Approximate values from a learned model for known or invented materials (not calculations).

Bi2ZnSe4 (space group P21) was studied in ML-r2SCAN+rVV10, where its hole eff. mass equals 0.85 m_e. Within ML-r2SCAN+U, MnPtHgO6 (space group P42nm) is found to have a hole eff. mass of 3.21 m_e. Within ML-DFT (r2SCAN), orthorhombic HfAl2CaO6 (space group No. 61) is found to have a hole eff. mass of 6.0 m_e. Within ML-r2SCAN+rVV10, K2Sn2SbAs (space group P3m1) is found to have a hole eff. mass of 0.34 m_e. monoclinic C10H6Cu3Br16O4 (space group No. 14) was studied in ML-r2SCAN+rVV10, where its hole eff. mass equals 8.1 m_e. Within ML-r2SCAN+rVV10, triclinic Ni(OH)I·4H2O (space group No. 2) is found to have a hole eff. mass of 7.4 m_e. tetragonal Pd3In2Al3Mn3O21 (space group No. 102) was studied in ML-DFT (r2SCAN), where its hole eff. mass equals 4.0 m_e. monoclinic C6H13Cl3BeN2 (space group No. 4) was studied in ML-r2SCAN+rVV10, where its hole eff. mass equals 8.5 m_e. Within ML-r2SCAN+U, rhombohedral Co2Ba3O8 (space group No. 166) is found to have a hole eff. mass of 5.5 m_e. K2VBr5Cl (space group Fmm2) was studied in ML-r2SCAN+U+rVV10, where its hole eff. mass equals 1.79 m_e. La(OH)2I (space group P21/m) was studied in ML-DFT (r2SCAN), where its hole eff. mass equals 1.04 m_e. Within ML-DFT (r2SCAN), monoclinic MoTaLiO6 (space group No. 12) is found to have a hole eff. mass of 3.4 m_e. rhombohedral ReMgRb7Sb7F48 (space group No. 148) was studied in ML-DFT (r2SCAN), where its hole eff. mass equals 48 m_e. Within ML-r2SCAN+rVV10, AlGaSi2H4O9 (space group P-1) is found to have a hole eff. mass of 6.9 m_e. MgZn2Be2Te5 (space group P1) was studied in ML-r2SCAN+rVV10, where its hole eff. mass equals 0.59 m_e. Within ML-DFT (r2SCAN), trigonal CdMg3CaSO4 (space group No. 147) is found to have a hole eff. mass of 1.93 m_e. triclinic RuZr3SO10 (space group No. 2) was studied in ML-DFT (r2SCAN), where its hole eff. mass equals 9.7 m_e. monoclinic Cr12O17 (space group No. 5) was studied in ML-r2SCAN+U, where its hole eff. mass equals 15.7 m_e. monoclinic Rb2TeI4Br2 (space group No. 12) was studied in ML-r2SCAN+rVV10, where its hole eff. mass equals 1.04 m_e. Within ML-r2SCAN+rVV10, tetragonal Tl4NaBr5 (space group No. 87) is found to have a hole eff. mass of 0.56 m_e. triclinic Ba3HSi5B7O24 (space group No. 1) was studied in ML-DFT (r2SCAN), where its hole eff. mass equals 11.7 m_e. Within ML-r2SCAN+rVV10, triclinic B6H4LaN2O5 (space group No. 2) is found to have a hole eff. mass of 5.6 m_e. trigonal Ga4Mg2B4Te7S4 (space group No. 164) was studied in ML-r2SCAN+rVV10, averaged at 300 K, where its mean hole effective mass m_h* equals 0.60 m_e. Within ML-DFT (r2SCAN), orthorhombic VHgAgO4 (space group No. 62) is found to have a hole eff. mass of 2.78 m_e.